formula & symmetry & theory & result \\
\hline
ZrV7As2 & I4/mmm & ML-r2SCAN & resistivity times mean free path along best axis 17 ×10⁻¹⁶ Ω m² \\
LaMg₃As₃ & No. 186 & ML-r²SCAN+rVV10 shifted to the HSE06 gap & refractive index at 589 nm (across c) 3.8 \\